Estimates for ideal, clean interfaces

| Crystal | Method | Remark | Work of separation [J/m²] |
|---|---|---|---|
| ScAl3(110) covered by Co2Si(001) | ML-predicted r2SCAN+rVV10 | - | 3.48 |
| NiAl(110) covered by Mo3Ga(110) | ML-predicted r2SCAN+rVV10 | - | 4.29 |
| Ba2PCl(10-14) covered by FePd(101) | ML-predicted r2SCAN+rVV10 | this method failed a lab check: work of separation | 1.41 |
| P4/mmm PdHg(101) on P63/mmc Hf(0001) | ML-predicted r2SCAN+rVV10 | - | 3.51 |
| Ca2Sn(001) covered by Ti(10-10) | ML-predicted r2SCAN+rVV10 | this method failed a lab check: work of separation | 1.91 |
| P63/mmc Zr2InN(0001) on Cmc21 Ge2ON2(100) | ML-predicted r2SCAN+rVV10 | this method failed a lab check: work of separation | 4.11 |
| ScPtSb(110) covered by PdS(110) | ML-predicted r2SCAN+rVV10 | - | 1.55 |
| Pb(001) bonded to Ta-terminated Ta2AlC(0001) (211 MAX type) | ML-predicted r2SCAN+rVV10 | this method has passed no lab check, and failed one on pairs that react | 2.55 |
| P63/mcm Hf5Ge3(10-10) on Cmcm InPO4(001) | ML-predicted r2SCAN+rVV10 | this method failed a lab check: work of separation | 3.1 |
| Cu(100) covered by NbB(111) | ML-predicted r2SCAN+rVV10 | - | 3.61 |
| P6/mmm NbB2(0001) on P63/mmc NiSb(0001) | ML-predicted r2SCAN+rVV10 | - | 4.3 |
| Ce(001) bonded to Ti-terminated Ti3SiC2(0001) (312 MAX type) | ML-predicted r2SCAN+rVV10 | this method has passed no lab check, and failed one on pairs that react | 2.81 |
| Cmcm ZrSi2(010) on Pna21 CdP2(100) | ML-predicted r2SCAN+rVV10 | this method failed a lab check: work of separation | 1.72 |
| Li(110) bonded to Al-terminated LiAlO2(101) (γ-LiAlO2 type) | ML-predicted r2SCAN+rVV10 | this method failed a lab check: a work of adhesion's change between two substrates | 1.98 |
| CsPbCl3(100) covered by TbN(100) | ML-predicted r2SCAN+rVV10 | - | 0.69 |
| KBr(110) covered by YGe(001) | ML-predicted r2SCAN+rVV10 | this method failed a lab check: work of separation | 0.53 |
| CuAl(11-2) covered by Sn(101) | ML-predicted r2SCAN+rVV10 | - | 1.69 |
| Al(111) covered by Pd2Ge(10-10) | ML-predicted r2SCAN+rVV10 | - | 3.02 |
| HfB12(110) covered by Mg(10-10) | ML-predicted r2SCAN+rVV10 | - | 2.76 |
| CaNb2O6(010) covered by LaMg3(110) | ML-predicted r2SCAN+rVV10 | this method failed a lab check: work of separation | 1.48 |
| SrTiO3(100) covered by TlCl(100) | ML-predicted r2SCAN+rVV10 | - | 0.57 |
| Bi2O2Se(112) covered by ZnO(0001)B | ML-predicted r2SCAN+rVV10 | - | 1.69 |
| InAs(110) covered by AlB2(10-12) | ML-predicted r2SCAN+rVV10 | this method failed a lab check: work of separation | 1.37 |
| Fm-3m NbN(100) on I4/mcm Ni2B(211) | ML-predicted r2SCAN+rVV10 | - | 2.96 |